Estimated by a model fitted to DFT

{"compound": "ferroelectric orthorhombic HfO2", "system": "barium–silicon defect pair (Ba_Hf–Si_Hf)", "method": "estimated HSE06", "binding energy of the complex for Ba_Hf^0 + Si_Hf^0 ⇌ (Ba_Hf-Si_Hf)^0 (isolated defects minus complex) [eV]": 1.92}